To the reader: each result here is what a machine-learned model estimates the named functional would give, not a calculation or measurement. Some random noise has been added.

With the ML-predicted r2SCAN functional, the work of separation (relaxed, with the impurity staying on whichever surface gives the lower energy) for HfO2(111) (baddeleyite structure) covered first with B at 8.2 atoms per nm² and then with Hf(0001) (remark: not checked against measurements) works out to 1.2 J/m2.
For ZrO2(-111) (baddeleyite structure) covered first with 1/2 ML of F and then with Ni(001) (remark: this method failed a lab check: a work of adhesion's change between two substrates), the relaxed work of separation (impurity left on the energetically preferred surface) at the ML-predicted r2SCAN+rVV10 level of theory is about 1.9 J/m2.
Evaluating the relaxed separation work (lower of the values for leaving the impurity on the film or on the substrate) for Au(111) on rutile-type SnO2(110) with 3.5e14 H atoms per square centimetre between them (remark: not checked against measurements) with ML-predicted r2SCAN gives 0.0 J/m2.
In the case of the Rh(111)-on-β-gallia-type Ga2O3(010) interface carrying 8.7e14 H atoms per square centimetre (remark: not checked against measurements), the relaxed interfacial work of separation from ML-predicted r2SCAN is 1.1 J/m2.
In this work, the separation energy per unit area (after relaxation, impurity kept on the side that minimizes the energy) for a layer of Be(0001) on a substrate of MoB2(10-14) (rhombohedral MoB2 structure) with 10.0 atoms of Mn per square nanometre sandwiched between them (remark: not checked against measurements) at the ML-predicted r2SCAN level is 4.36 J/m2.
With the ML-predicted r2SCAN+rVV10 functional, the relaxed adhesion energy (work per area to split the interface, minimized over which surface keeps the impurity) for Pt(001) deposited over 13.2 atoms/nm² of Mg on BiOCl(001) (matlockite structure) (remark: this method failed a lab check: a work of adhesion's change between two substrates) works out to 0.83 J/m².
For a system consisting of the Cu3Au(111)/Co2Si-type Ni2Si(101) stack with B at 2.1 atoms per nm² between the layers (remark: not checked against measurements), the ML-predicted r2SCAN relaxed separation energy per unit area is about 2.8 J/m².
